Rough figures, taken from calculations and perturbed at random

hafnium oxide (HfO<sub>2</sub>) [Pca2<sub>1</sub>], lanthanum–zirconium defect pair (La<sub>Hf</sub>–Zr<sub>Hf</sub>) / approximate DFT-HSE06 / pairing energy for La<sub>Hf</sub><sup>0</sup> + Zr<sub>Hf</sub><sup>0</sup> -> (La<sub>Hf</sub>-Zr<sub>Hf</sub>)<sup>0</sup> (positive if bound) -0.12 eV